About these data: all values are estimated by a machine-learned model of the named method and are neither calculated nor measured. Some random noise has been added.

For an interface between Ta5Si3 (relaxed from COD 1528331) and Si(111) containing interstitial Ta (remark: an idealized interface), ML-DFT (r2SCAN) gives the interfacial dopant segregation energy as about -2.3 eV.
If ML-DFT (r2SCAN) is used for the Ta2B/Si(110) interface with Sn substituting for Si (remark: an idealized interface), the resulting segregation energy is -0.4 eV.
Entry for C occupying one Si site at the junction of alpha-FeSi2 and SiGe(100) (remark: an idealized interface): ML-DFT (r2SCAN) best-site segregation energy (interface minus semiconductor interior) = -0.4 eV.
System: the Sc interstitial at the plane of contact between ReSi and Si(111) (remark: an idealized interface); functional: ML-DFT (r2SCAN); interfacial segregation energy (energy at the preferred interface site, taking the semiconductor interior as zero): -1.9 eV.
According to ML-DFT (r2SCAN), the segregation energy per atom (most stable interface position minus a position inside the semiconductor) for Ga on the Ge sublattice at the buried interface of CoSi-covered Ge(111) (remark: an idealized interface) equals -0.9 eV.
Method: ML-DFT (r2SCAN); property: segregation energy (best interface site versus semiconductor bulk, negative values favour pile-up); structure: a single Mn interstitial at the plane of contact between ErSi and SiGe(100) (remark: an idealized interface); value: -1.6 eV.
For the interface segregation energy (referenced to the dopant inside the semiconductor, negative if the best interface site attracts it) of one Bi atom in place of a host Si atom located at the SiGe(110)/Cr (bcc) boundary (remark: an idealized interface), ML-DFT (r2SCAN) yields -0.8 eV.
Entry for a single Pt interstitial at the junction of NbPt2 (relaxed from COD 1523673) and Si(111) (remark: an idealized interface): ML-DFT (r2SCAN) segregation energy per dopant atom = -2.1 eV.
For a system consisting of substitutional Se placed at the Ca5Si3 (relaxed from COD 1525743)-on-Ge(111) interface (remark: an idealized interface), the ML-DFT (r2SCAN) interfacial segregation energy (energy at the preferred interface site, taking the semiconductor interior as zero) is about -2.5 eV.
Applied to one Ga atom in place of a host Si atom at the boundary between SiGe(100) and a film of ScGe (remark: an idealized interface), ML-DFT (r2SCAN) gives the segregation energy (negative when the best interface site is more stable than a site inside the semiconductor) as about -1.06 eV.
The ML-DFT (r2SCAN) value of the dopant segregation energy for the Zn/Ge(100) interface with In occupying one Ge site (remark: an idealized interface) is -1.1 eV.
Using ML-DFT (r2SCAN), we find that the interface segregation energy for one Au atom in an interstitial position at the boundary between Si(100) and a film of a-CaO (remark: an idealized interface; a learned potential made the glass) is about -1.13 eV.
For the minimum segregation energy (interface minus semiconductor interior, at the most favourable site) for Be on a host lattice site sitting between the Ni2In3 film and the Si(100) surface (remark: an idealized interface), the ML-DFT (r2SCAN) value is -1.38 eV.
Q: What is the ML-DFT (r2SCAN) dopant segregation energy (positive if the dopant prefers the semiconductor interior to every interface site) for H at an interstitial site at the interface of Si(100) with an overlayer of Yb (remark: an idealized interface)? A: about -1.31 eV.
If ML-DFT (r2SCAN) is used for a single B interstitial at the interface of C49-TiSi2 (C49) on Ge(100) (remark: an idealized interface), the resulting segregation energy (minimum dopant energy over interface sites minus its energy within the semiconductor) is -2.9 eV.
Evaluating the interface segregation energy (lowest-energy interface site minus semiconductor bulk site) for the V3Sn (relaxed from COD 1540204)/Si(111) interface with a single N interstitial (remark: an idealized interface) with ML-DFT (r2SCAN) gives about -0.8 eV.
